Rough figures, taken from calculations and perturbed at random

approximate HSE06 hybrid DFT gives the complex formed by a strontium dopant on a hafnium site and the lithium interstitial (Sr_Hf–Li_i) in monoclinic HfO2 (remark: at or just beyond a band edge in HSE06) a transition level ε(-1/-2) measured from the VBM of 5.97 eV. approximate HSE06 hybrid DFT gives the complex formed by a chlorine dopant on an oxygen site and a tantalum dopant on a zirconium site (ClO–TaZr) in monoclinic ZrO2 (P21/c) a transition level ε(+1/0) measured from the VBM of 4.29 eV. approximate HSE06 hybrid DFT gives Al on Si's site next to B on Si's site in diamond cubic Si (Fd-3m) a transition level ε(-1/-2) measured from the VBM of 0.6 eV. approximate HSE06 hybrid DFT predicts that the complex formed by a boron dopant on a silicon site and the hydrogen interstitial (B_Si–H_i) in tetragonal HfSiO4 (I41/amd) has a transition level ε(0/-2) measured from the VBM of 5.92 eV. approximate HSE06 hybrid DFT gives the complex formed by an oxygen monovacancy and the hydrogen interstitial (V_O–H_i) in wurtzite ZnO (remark: the atom fills the vacancy) a transition level ε(+3/+1) measured from the VBM of 1.01 eV. approximate HSE06 hybrid DFT predicts that the complex formed by a gallium dopant on a hafnium site and a tantalum dopant on a hafnium site (GaHf–TaHf) in monoclinic ordered Hf0.5Zr0.5O2 (Pc) (ordered arrangement of the alloy atoms) (remark: some electrons of Ga_Hf–Ta_Hf(-4) may be the host's own; the host may rearrange around Ga_Hf–Ta_Hf(-4)) has a transition level ε(-2/-4) measured from the VBM of 5.25 eV. approximate HSE06 hybrid DFT gives a cadmium dopant on an aluminum site (CdAl) in w-AlN a transition level ε(0/-1) measured from the VBM of 0.38 eV. approximate HSE06 hybrid DFT gives the complex formed by a fluorine dopant on an oxygen site and an oxygen monovacancy (FO–VO) in sapphire (Al2O3) a transition level ε(+1/0) measured from the VBM of 6.66 eV.